Values estimated by a neural network for materials that may not exist:

ML-r2SCAN with HSE06 band edges gives magnesium replacing lutetium (Mg_Lu) in LuBiS3 [No. 1] (in the growth that favours it most) (remark: further charges may be stable) a ΔHf (EF = E_VBM + Eg/2) of 0.21 eV.